Machine-learning estimates, not calculations

baddeleyite-type HfO2, first-neighbour pair formed by the Nb-on-Hf substitution and the Fe interstitial
functional: surrogate HSE06
remark: shallow levels aren't counted
transition level above valence band (+3/+2): 2.22 eV

4H-SiC, nearest-neighbor pair of a fluorine interstitial and substitutional antimony on the silicon sublattice
functional: ML-estimated HSE06
remark: shallow levels aren't counted
transition level above valence band (+2/0): 0.41 eV